InP(001) contacted by HfNi2Ga; ML-r²SCAN; interface energy per unit area: 0.2 J/m^2
YCuSi in P-62m, #189, Si_Cu + Cu_Si antisite pair, charge: 0; ML-r²SCAN; site-exchange energy for two neighboring atoms: 1.2 eV